Properties predicted by machine learning for materials that may not exist (not calculations)

| Formula | Space group | Case | Functional | Remark | Result |
|---|---|---|---|---|---|
| Zn2Al2Te5 | C2 | (10-1) surface | ML-r2SCAN+rVV10 | - | E$_{vac}$ − E$_{VBM}$ 5.54 eV |
| Ca$_{3}$Au$_{3}$Zn$_{2}$ | Cmcm, orthorhombic | - | ML-HSE | - | predicted band gap 0.00 eV |
| FrRb$_{5}$Mg$_{2}$O$_{5}$ | Cm, monoclinic | - | ML-r²SCAN | - | predicted band gap 2.21 eV |
| TiMn$_{3}$Pt$_{12}$ | P4/mmm, tetragonal | Ti_Mn + Mn_Ti antisite pair, charge: 0 | ML-r²SCAN | - | energy required to interchange two atoms on nearby lattice sites 0.01 eV |
| BiSnO | P4/nmm, tetragonal | (101) slab | ML-r²SCAN | - | surface energy σ 0.21 J/m² |
| SrAlInFeSb2 | P4/nmm | - | ML-r²SCAN | - | plasma frequency ω$_{p}$ 2.59 eV |
| SnSbSeSF | C2/m, monoclinic | - | ML-HSE06+D3 | - | ΔE$_{f}$ -0.86 eV per atom |
| Zn | P63/mmc | dilute Si solute | ML-r²SCAN | - | dissolution energy from the elemental solute 0.77 eV |
| Ba3Bi2O6 | Pmm2 | - | ML-HSE06 with spin-orbit coupling where it matters, over all directions | - | average electron effective mass 0.59 m0 |
| Ba$_{2}$Sr$_{5}$Bi$_{3}$Sb$_{2}$ | P3m1, trigonal | - | ML-r2SCAN+rVV10 | - | plasma frequency ω$_{p}$ 1.39 eV |
| Sc$_{4}$Pt$_{3}$Ga | R$\bar{3}$m, rhombohedral | - | ML-r²SCAN | - | ΔE$_{f}$ -1.14 eV per atom |
| a-SiO$_{2}$/a-HfO$_{2}$ heterostructure with a ternary oxide interlayer of 75 cation% Na and 25 cation% Sc | - | - | ML-r²SCAN | a learned potential made the glass; this method failed a lab check; the HfO2 is largely crystalline | Vth change -1.308 V |
| TiN(001) on a SrHfO$_{3}$(001) substrate | - | - | ML-r2SCAN+rVV10 | this method failed a lab check | ideal work of separation 1.37 J/m² |
| Sr$_{8}$Ag$_{3}$Au$_{2}$ | Cmmm, orthorhombic | - | ML-r²SCAN | - | ΔE$_{f}$ -0.36 eV per atom |
| CuC$_{2}$N$_{3}$ | Cmcm, orthorhombic | chromium dopant on a copper site (Cr$_\text{Cu}$) | ML-r2SCAN+rVV10 with HSE06 band edges | further charges may be stable | E(+/0) - E$_{VBM}$ 1.75 eV |
| amorphous Nb93Ni7 oxide | - | - | ML-r²SCAN | a learned potential made the glass | static dielectric constant ε$_{0}$ 24.0 |